Estimates, from a fitted model

# ML-estimated Debye temperature Θ_D [K]; ML-estimated volume per atom [Å^3]; ML-estimated bulk modulus B [gigapascals]; ML-estimated formation energy [eV per atom]
Re7V3 = 343 14.41 326 -0.13
Ba₇In₂Si₂O₁₄ = 324 16.23 93 -3.0
tetragonal Lu₂Mn₃Si₄ (P4₁2₁2, no. 92) = 421 15.22 125 -0.61
tetragonal Mo₅B₁.₁₉P₁.₈₁ (I4/mcm, no. 140) = 490 13.03 275 -0.47
SmCo3Si = 368 14.39 128 -0.49
Y₂FeF₉ = 411 13.48 75 -3.8
Hf0.77Ta0.23 = 154 21.3 109 -0.05
Rb₃Mg₂SbO₆ = 363 15.20 75 -2.2
B2CCo2La = 492 11.78 174 -0.44
Na₂CoAs₆Se₁₁ = 177 24.9 25.9 -0.34
hexagonal CePdO (P-62m, no. 189) = 257 16.91 116 -2.3
orthorhombic RbInN₂ (Cmce, no. 64) = 242 20.4 44.6 0.01
BaOs₂As₂ = 251 21.3 84 -0.45
CaCdAsF = 301 19.60 62 -1.9
BaPt₂Si₂ = 251 20.7 87 -0.9
Co₀.₁₃₆₅Se₂Ir₀.₇₇₃₅ = 243 19.17 107 -0.41